{"formula": "Nb5Si3", "sg": "P63/mcm", "case": "(21-31) surface", "xc": "ML-r²SCAN", "surface energy [J/m²]": 2.30}
{"formula": "amorphous Te40La34Ti26 oxide", "xc": "ML-r2SCAN with HSE06's shift", "remark": "a learned potential made the glass; this method failed a lab check", "predicted Tauc gap [eV]": 3.84}
{"formula": "β-Al1.25Ga0.75O3/β-Al0.75Ga1.25O3 on β-In0.25Ga1.75O3(010)", "xc": "an ML model of a dielectric-dependent hybrid with spin–orbit coupling", "remark": "this method failed a lab check", "electron barrier from the first layer into the second [eV]": -0.50}
{"formula": "Ni4Ti11", "sg": "P42/mnm, tetragonal", "xc": "ML-r²SCAN", "predicted band gap [eV]": 0.00}
{"formula": "Au3MgY2", "sg": "P-3m1, trigonal", "xc": "ML-r²SCAN", "bulk modulus [GPa]": 88}
{"formula": "CaMgO12Se2Sr4", "sg": "P21/c, monoclinic", "xc": "ML-r2SCAN, quasi-harmonic to first order", "mean linear thermal expansion at 300 K by r2SCAN [10⁻⁶/K]": 10.6}
{"formula": "rhombohedral strontium cyanamide (01-12)/rhombohedral La4Ti3O12 (01-12) heterojunction", "xc": "ML-r2SCAN+rVV10 with HSE06 band edges", "valence offset (film less substrate) [eV]": 0.96}
{"formula": "Zr0.68Si0.32O2 glass", "xc": "ML-r2SCAN+rVV10", "remark": "a learned potential made the glass", "Young's modulus [GPa]": 110}